crystal  symmetry  method  result
Y4Al4Bi8Se21S3  C2/c  ML-r2SCAN+rVV10  hole effective mass mh* 1.66 m0
C6H4Cl2N2Ni  Pnma  ML-r2SCAN+rVV10  hole effective mass mh* 3.4 m0
C11H12ClN  Cc  ML-r2SCAN+rVV10  hole effective mass mh* 8.3 m0
InAsTe3  R-3  ML-r2SCAN+rVV10  hole effective mass mh* 0.64 m0
Ba4SrNi3S8O32  Cmm2  ML-r2SCAN+U  hole effective mass mh* 19.9 m0
RbSc5Te8  C2/m  ML-r2SCAN+rVV10  hole effective mass mh* 0.37 m0
ScAlZn4Ag2S8  I-42m  ML-r2SCAN, averaged at 300 K, over all directions  ⟨mh*⟩ 1.85 m0
Sc2Co(SeO4)2(TeO3)2  P-1  ML-r2SCAN+U  hole effective mass mh* 15.4 m0
MgCd2Te2S  Imm2  ML-r2SCAN+rVV10  hole effective mass mh* 0.65 m0
LiLa2Eu2CoO8  P1  ML-r2SCAN+U  hole effective mass mh* 5.3 m0
NaFe5O8  P4332  ML-r2SCAN+U  hole effective mass mh* 2.02 m0
InCu2IBrCl  P2_1/m  ML-r2SCAN+rVV10  hole effective mass mh* 2.37 m0